* Y₂NbAlGa₆Rh₂ [I4/mmm]: ML-r2SCAN ΔH_f -0.69 eV/atom